crystal, symmetry, case, theory, dissolution energy from the elemental solute [eV]
fcc V, -, isolated P solute atom, ML-DFT-r2SCAN, -2.01
3C-Ag, -, isolated S solute atom, ML-DFT-r2SCAN, 0.40
Au, Fm-3m, dilute Fe solute, ML-DFT-r2SCAN, 0.48
Al, Fm-3m, dilute Ga solute, ML-DFT-r2SCAN, 0.30
bcc Nb, -, isolated Sb solute atom, ML-DFT-r2SCAN, -1.06
Bi, R-3m, isolated Nb solute atom, ML-r²SCAN+rVV10, 2.59
Ca, Im-3m, dilute Ge solute, ML-DFT-r2SCAN, -0.88
β-Hf, -, isolated Sc solute atom, ML-DFT-r2SCAN, 0.24